# Predictions of a model fitted to DFT (not simulated directly)

crystal; symmetry; method; formation energy [eV atom⁻¹]
BaSiP₂; No. 140; ML-r2SCAN; -0.83
SrZnOTe; P3m1; ML-r2SCAN+rVV10; -1.83
Si21Sn3H20N8O12; R3; ML-r2SCAN+rVV10; -1.17
Mg2IrGe2; P4/mbm; ML-r2SCAN; -0.35